# Learned estimates of DFT results for materials that may not exist (not calculations)

- CsK2Ho(PO4)2 (P-3m1), N on O's site: ML-r²SCAN with HSE06 band edges (remark: further charges may be stable; 4f levels left out) trap level Et − Ev (+1/0) 1.23 eV
- cubic Ba4 O13 Yb6 (F-43m): ML-r²SCAN ion-clamped dielectric constant 4.13
- Pd on a Cd2SeTe(001) substrate: ML-r²SCAN energy per unit interface area 0.12 J/m²
- AgNbO3/LaAl0.5Ga0.5O3 heterojunction grown on AgNbO3(001): an ML model of a dielectric-dependent hybrid with spin–orbit coupling (remark: this method failed a lab check) conduction band offset Ec(LaAl0.5Ga0.5O3) − Ec(AgNbO3) 2.57 eV
- tetragonal Ga2 Hf5 In1 N3 Zr2 (P4/mmm): ML-r²SCAN plasma frequency 3.33 eV
- melt-quenched amorphous Al2O3-SiO2-Sc2O3 (molar ratio 30.6:50.7:18.7): ML-r²SCAN (remark: a learned potential made the glass) formation energy per atom (ΔEf) -3.18 eV atom⁻¹
- monoclinic Al3 Ca4 O10 Sc1(100) surface (P21/c): ML-r²SCAN surface energy γ 1.42 J/m²
- tetragonal Ba1 Co1 Ir1 P2 (I-4m2): ML-r²SCAN E_form -0.92 eV atom⁻¹
- trigonal Er2 Hf1 O5 (P31m): ML-r²SCAN+rVV10 (remark: 4f levels left out) predicted bandgap energy 4.27 eV
- monoclinic Cs2Mn(SO4)2·6H2O (P21/c): ML-r²SCAN+U (remark: without LO-TO splitting) highest phonon wavenumber at q = 0 (without LO–TO splitting) 3592 cm⁻¹
- hexagonal Se1 Te2 (P63mc), N at the Se position (NSe): ML-HSE (remark: further charges may be stable) trap level Et − Ev (+1/0) 0.17 eV
- melt-quenched amorphous Te66Si34: an ML model of a learned potential volumetric mass density 4.22 g/cm3
- Gd on diamond(110): ML-r²SCAN energy per unit interface area 2.57 J/m²
- orthorhombic F6 Ga1 Mg1 Rb1 (Imma), T/K = 300: ML-r²SCAN phonon thermal conductivity of the isotopically pure crystal 1.66 W/(m K)
- monoclinic Cu2 O9 P3 (C2/m): ML-r²SCAN+U incompressibility 55 GPa
- melt-quenched amorphous Ta0.45La0.28Si0.27O1.37N0.48: ML-r²SCAN (remark: a learned potential made the glass) formation energy per atom (ΔEf) -2.64 eV atom⁻¹